Surrogate-model predictions

Crystal  Method  Remark  Work of separation [J/m2]
LaSeF (0001) [P63/mmc] on top of BaCu2Se2 (101) [Pnma]  ML-estimated r2SCAN+rVV10  -  1.11
Zn (0001) [P63/mmc] on top of Ir (110) [Fm-3m]  ML-estimated r2SCAN+rVV10  -  4.12
Ni3Sn4 (100) [C2/m] on top of GeAsSe (001) [Pnna]  ML-estimated r2SCAN+rVV10  this method failed a lab check: work of separation  1.05
MgBe2N2 (0001) [P-3m1] on top of SnS (100) [Pnma]  ML-estimated r2SCAN+rVV10  -  0.36
P4/mcc NbTe4(110) on P42/mcm AgTaF6(110)  ML-estimated r2SCAN+rVV10  this method failed a lab check: work of separation  0.27
CdZnTe2 (001) [P-4m2] [zincblende (100)] on top of TiO2 (100) [P42/mnm]  ML-estimated r2SCAN+rVV10  -  0.42
Zr5Te6 (11-20) [P-3m1] on top of RbLuSe2 (0001) [R-3m]  ML-estimated r2SCAN+rVV10  this method failed a lab check: work of separation  0.31
Sr2Nb2O7 (010) [Cmc21] on top of Sr3Ti2O7 (001) [I4/mmm]  ML-estimated r2SCAN+rVV10  -  1.02
Im-3m Mo(110) on P6/mmm ScB2(11-20)  ML-estimated r2SCAN+rVV10  -  4.33
TaON (100) [P21/c] on top of MnS (100) [Fm-3m]  ML-estimated r2SCAN+rVV10  -  1.22
P-6m2 LiPd(0001) on Fm-3m Au(100)  ML-estimated r2SCAN+rVV10  -  2.84
I-42m Zr3GeO8(101) on Fm-3m CaO(100)  ML-estimated r2SCAN+rVV10  -  1.27
Y(0001) on KMgF3(110) (cubic perovskite structure)  ML-estimated r2SCAN+rVV10  this method failed a lab check: a work of adhesion's change between two substrates  0.9
Os (0001) [P63/mmc] on top of CaMg2Bi2 (0001) [P-3m1]  ML-estimated r2SCAN+rVV10  this method failed a lab check: work of separation  2.05
Mo3Ge (110) [Pm-3n] on top of Pd (110) [Fm-3m]  ML-estimated r2SCAN+rVV10  -  5.53
RuAl (110) [Pm-3m] on top of SrSnO3 (001) [Pnma]  ML-estimated r2SCAN+rVV10  this method failed a lab check: work of separation  2.35
NdCd (100) [Pm-3m] on top of CaCl2 (110) [Pnnm]  ML-estimated r2SCAN+rVV10  this method failed a lab check: work of separation  0.57
GeTe (100) [Fm-3m] on top of Ag2BaGeS4 (001) [I-42m]  ML-estimated r2SCAN+rVV10  -  0.37
Pm-3m SrHg(110) on Cmcm BaPd(010)  ML-estimated r2SCAN+rVV10  -  0.78
V3B4 (001) [Immm] on top of Hf2S (0001) [P63/mmc]  ML-estimated r2SCAN+rVV10  -  4.94
GaSb (100) [F-43m] on top of Ba2SnO4 (001) [I4/mmm]  ML-estimated r2SCAN+rVV10  -  1.02
AuSn4 (010) [Ccce] on top of MgO (100) [Fm-3m]  ML-estimated r2SCAN+rVV10  this method failed a lab check: work of separation  0.39
Cu3Sn (021) [Pmmn] on top of NdGa2 (0001) [P6/mmm]  ML-estimated r2SCAN+rVV10  -  2.42
Ti-terminated Ti2GaC (0001) (211 MAX structure) covered by RuAl (110)  ML-estimated r2SCAN+rVV10  this method has passed no lab check, and failed one on pairs that react  5